Estimated by a model fitted to DFT

P-6m2 NbN(10-10) on I-42d CuAlTe2(110)
functional: ML-r2SCAN+rVV10
remark: this method failed a lab check: work of separation
interface separation energy: 0.73 J/m^2

rhombohedral NdAlO3 (11-20) on top of monoclinic Sr2B2O5 (001)
functional: ML-r2SCAN+rVV10
interface separation energy: 1.39 J/m^2

Ca(111) on YTaO4(−111) (M′-fergusonite structure)
functional: ML-r2SCAN+rVV10
remark: this method failed a lab check: a work of adhesion's change between two substrates
work of interfacial separation per unit area: 1.11 J/m^2

P-3m1 La2O2Se(0001) on P42/ncm AuBr(001)
functional: ML-r2SCAN+rVV10
interface separation energy: 0.26 J/m^2